Rough figures, taken from calculations and perturbed at random

Crystal  Space group  Case  Functional  Result
h-BN  -  nearest-neighbour configuration of C on the N sublattice and the Al-on-B substitution  approximate HSE06  energy lowering upon pairing, Al_B(0) + C_N(0) → Al_B–C_N(0) 0.08 eV
HfO2  Pca21  titanium substituting for hafnium beside nitrogen substituting for oxygen  approximate HSE06  stabilization energy of the pair in N_O(-1) + Ti_Hf(-2) + 2 e⁻ → N_O–Ti_Hf(-5) -0.64 eV
4H-SiC  -  Ge replacing a Si atom next to Ti on the Si site  approximate HSE06  defect-pair binding energy for Ge_Si(0) + Ti_Si(0) → Ge_Si–Ti_Si(0) -0.26 eV
α-Al2O3  R-3c  C on O's site  approximate HSE06  ε(-1/-2) referenced to the valence band edge 5.06 eV
zinc-blende InP  F-43m  substitutional magnesium on the indium sublattice next to a H_i interstitial  approximate HSE06  complex binding energy with E_F at mid-gap 0.61 eV
Y3Al5O12  Ia-3d  Ru atom at an interstitial site carrying total charge +1, garnet, unpaired electrons: 1  approximate r2SCAN  diffusion barrier (along [1 1 1]) 1.22 eV
zinc-blende CdTe  -  substitutional Na on the Cd sublattice beside Ag substituting for Cd  approximate HSE06  binding energy (positive if they attract) (Ag_Cd(0) + Na_Cd(-1) + h⁺ → Ag_Cd–Na_Cd(0)) 0.97 eV
diamond cubic Si  Fd-3m  extra, interstitial Mn atom  approximate HSE06  +1/0 ionization level above the VBM 0.92 eV